tetragonal Cd4Zn10Mg6K5P15 (I-4m2, No. 119) was studied in ML-DFT-r2SCAN, where its effective mass of holes equals 0.7 m₀. triclinic C6H9O9Te3 (P-1, No. 2) was studied in ML-r2SCAN+rVV10, where its effective mass of holes equals 2.6 m₀. Within ML-DFT-r2SCAN, cubic Ca6GeO8 (Fm-3m, No. 225) is found to have an effective mass of holes of 2.3 m₀. orthorhombic C6H12AlNO6 (C222_1, No. 20) was studied in ML-r2SCAN+rVV10, where its effective mass of holes equals 7 m₀. Within ML-r2SCAN+rVV10, monoclinic GeHF5 (C2/c, No. 15) is found to have an effective mass of holes of 10 m₀. SrNi2Te3O8Br2 (P21/c) was studied in ML-r2SCAN+U+rVV10, where its effective mass of holes equals 5 m₀. triclinic CsIBr6 (P-1, No. 2) was studied in ML-r2SCAN+rVV10, where its effective mass of holes equals 2.5 m₀. Within ML-r2SCAN+rVV10, tetragonal V4S9Br4 (P4/nmm, No. 129) is found to have an effective mass of holes of 8 m₀. Within ML-r2SCAN+U, monoclinic Pu2Li2NaKCl12 (C2, No. 5) is found to have an effective mass of holes of 12 m₀. monoclinic palladium cerium chloride (PdCeCl6) (C2/m, No. 12) was studied in ML-r2SCAN+rVV10, where its effective mass of holes equals 3 m₀. orthorhombic calcium titanium oxide (Ca3Ti2O7) (Imm2, No. 44) was studied in ML-DFT-r2SCAN, where its effective mass of holes equals 2.4 m₀. tetragonal hafnium zirconium titanium oxide (Hf4Zr3TiO16) (P-4, No. 81) was studied in ML-DFT-r2SCAN, where its effective mass of holes equals 2.7 m₀. Within ML-r2SCAN+U, monoclinic strontium gold tungsten oxide (Sr2AuWO6) (P2_1/c, No. 14) is found to have an effective mass of holes of 2.1 m₀. Within ML-r2SCAN+rVV10, rhombohedral lead cadmium chloride (Pb3CdCl8) (R-3m, No. 166) is found to have an effective mass of holes of 2.3 m₀. monoclinic Bi3Cr3S8O4F3 (P2_1/m, No. 11) was studied in ML-r2SCAN+U, where its effective mass of holes equals 2.2 m₀. orthorhombic BiGa6InBa2O14 (Cmm2, No. 35) was studied in ML-DFT-r2SCAN, where its effective mass of holes equals 8 m₀. triclinic Ag2GaIn4YS10 (P-1, No. 2) was studied in ML-r2SCAN+rVV10, where its effective mass of holes equals 1.6 m₀. Within ML-r2SCAN+rVV10, triclinic Zn3TaCsFr2S7 (P1, No. 1) is found to have an effective mass of holes of 2.6 m₀. rhombohedral KPO2NH (R-3, No. 148) was studied in ML-DFT-r2SCAN, where its effective mass of holes equals 17 m₀. monoclinic SnNa8Si6O18 (Pm, No. 6) was studied in ML-r2SCAN, without spin-orbit coupling, averaged at 300 K, over all directions, where its average hole effective mass equals 13 m₀. hexagonal ordered Mg0.75Zn0.25O (P6/mmm, No. 191) was studied in ML-DFT-r2SCAN, where its effective mass of holes equals 2.0 m₀. triclinic Cr13H8BrN3O (P1, No. 1) was studied in ML-r2SCAN+rVV10, where its effective mass of holes equals 9 m₀. Within ML-DFT-r2SCAN, orthorhombic Ca2AsO3N (Pnma, No. 62) is found to have an effective mass of holes of 2.0 m₀. tetragonal Co12Fe2As4Se18S9 (I-4m2, No. 119) was studied in ML-r2SCAN+U, where its effective mass of holes equals 2.0 m₀.